Estimates from a network trained on simulations.

crystal  space group  method  result
BaZnVF7  P21/c  ML-r2SCAN+U and HSE06  electronic permittivity 2.38
LuMn₅P₂(001) slab  Immm, orthorhombic  ML-r2SCAN  adsorption energy of O by r2SCAN -2.17 eV
H₄KMn₄Rb₃Te₄  P1̄, triclinic  ML-r2SCAN+rVV10  electron effective mass 4.8 electron masses
amorphous (SiO₂)₀.₆₇₅(Ta₂O₅)₀.₃₂₅  -  an ML model of a learned potential  density 4.46 g/cm³